Q: What does ML-r2SCAN and HSE06 give for Cu(IO3)2 (space group P21)?
A: The largest shear thickness coupling k2 is 17.4 %.